# Output of a DFT surrogate for real and hypothetical materials

Task: estimate the ML-r²SCAN result for CsRbSi4Ir2Ru2 (space group C2/m).
Answer: plasma energy ħω_p 3.03 eV